Neural-network predictions.

formula & theory & electron barrier [eV] \\
\hline
TiN(001)/Li₂SiO₃(100) & ML-r2SCAN+rVV10 with HSE06 band edges & 1.92 \\